Calculated results with some random noise added

1. α-Al2O3, C on O's site next to Ge on Al's site: approximate HSE06 (remark: C_O–Ge_Al(-3) has rearranged away from the named sites) stabilization energy of the pair in C_O(-2) + Ge_Al(-1) → C_O–Ge_Al(-3) 0.68 eV